# Output of a DFT surrogate for known or invented materials (not simulated directly)

According to ML-r2SCAN+rVV10, Cs2(NH3)4SO4 in P-421c has a largest phonon band gap of 1486 cm⁻¹.
At the ML-r²SCAN level, HfCrN$_{2}$ in F-43m, cubic shows a largest phonon band gap of 78 cm⁻¹.
According to ML-r2SCAN+U, Mo$_{3}$PdPbF$_{13}$ in P2$_{1}$/c, monoclinic has a largest phonon band gap of 38 cm⁻¹.
According to ML-r2SCAN+rVV10, CaSrMgBi$_{2}$ in Cmc2$_{1}$, orthorhombic has a largest phonon band gap of 22 cm⁻¹.
According to ML-r²SCAN, Cr(SO$_{3}$)F in P-1, triclinic has a largest phonon band gap of 178 cm⁻¹.
According to ML-r²SCAN, LaPO4 in P21/c has a largest phonon band gap of 302 cm⁻¹.
At the ML-r2SCAN+rVV10 level, Rb$_{3}$Tc$_{2}$Br$_{9}$ in P6$_{3}$/mmc, hexagonal shows a largest phonon band gap of 48 cm⁻¹.
According to ML-r²SCAN, BaAuF$_{6}$ in P-1, triclinic has a largest phonon band gap of 96 cm⁻¹.
At the ML-r²SCAN level, Ba3Y2Bi4O12 in Cmcm shows a largest phonon band gap of 6 cm⁻¹.
According to ML-r2SCAN+rVV10, YSbSe$_{3}$ in P2$_{1}$/m, monoclinic has a largest phonon band gap of 0 cm⁻¹.
At the ML-r²SCAN level, PoCo$_{4}$S$_{8}$ in F-43m, cubic shows a largest phonon band gap of 18 cm⁻¹.
According to ML-r2SCAN+rVV10, Cs$_{2}$BeS$_{2}$ in Cmmm, orthorhombic has a largest phonon band gap of 470 cm⁻¹.
At the ML-r²SCAN level, K$_{2}$CuSbRu$_{4}$SeS$_{10}$ in P-1, triclinic shows a largest phonon band gap of 16 cm⁻¹.
At the ML-r²SCAN level, Mg4Sb2O in I4/mmm shows a largest phonon band gap of 6 cm⁻¹.
According to ML-r²SCAN, La$_{3}$TaO$_{7}$ in Pnma, orthorhombic has a largest phonon band gap of 43 cm⁻¹.
According to ML-r²SCAN, Sc$_{3}$Zn$_{3}$N in Fd-3m, cubic has a largest phonon band gap of 109 cm⁻¹.
At the ML-r2SCAN+U level, Ni$_{3}$(YO$_{3}$)$_{2}$ in Pnnm, orthorhombic shows a largest phonon band gap of 4 cm⁻¹.
At the ML-r²SCAN level, VAcO$_{4}$ in C2/c, monoclinic shows a largest phonon band gap of 248 cm⁻¹.
At the ML-r²SCAN level, KCo$_{2}$PSe$_{4}$ in I-42m, tetragonal shows a largest phonon band gap of 104 cm⁻¹.
At the ML-r²SCAN level, cesium dimolybdate (Cs$_{2}$Mo$_{2}$O$_{7}$) in P6$_{3}$mc, hexagonal shows a largest phonon band gap of 259 cm⁻¹.
At the ML-r²SCAN level, Ba2Cu2Ge8BO21 in P21/m shows a largest phonon band gap of 96 cm⁻¹.
According to ML-r2SCAN+rVV10, BrPdF$_{3}$ in P2$_{1}$2$_{1}$2$_{1}$, orthorhombic has a largest phonon band gap of 58 cm⁻¹.
According to ML-r²SCAN, NaLaPdO$_{3}$ in P-1, triclinic has a largest phonon band gap of 32 cm⁻¹.
At the ML-r2SCAN+U level, TiNbO$_{4}$ in C2/m, monoclinic shows a largest phonon band gap of 15 cm⁻¹.
At the ML-r²SCAN level, Bi$_{2}$MgIrO$_{6}$ in R3, rhombohedral shows a largest phonon band gap of 33 cm⁻¹.
At the ML-r2SCAN+U level, Ba$_{6}$Si$_{3}$Mo$_{2}$RuO$_{18}$ in P6$_{3}$/mmc, hexagonal shows a largest phonon band gap of 122 cm⁻¹.
According to ML-r2SCAN+rVV10, Cs3Nb2Br9 in P63/mmc has a largest phonon band gap of 36 cm⁻¹.
According to ML-r²SCAN, PuIr$_{3}$B$_{2}$ in P6/mmm, hexagonal has a largest phonon band gap of 154 cm⁻¹.
At the ML-r²SCAN level, NaHTeOF4 in P21 shows a largest phonon band gap of 2094 cm⁻¹.
At the ML-r²SCAN level, YPdSi in P4/nmm, tetragonal shows a largest phonon band gap of 63 cm⁻¹.
At the ML-r²SCAN level, ZnSiAs in C2/m, monoclinic shows a largest phonon band gap of 38 cm⁻¹.
At the ML-r²SCAN level, Cs$_{2}$NbF$_{6}$ in P-3m1, trigonal shows a largest phonon band gap of 98 cm⁻¹.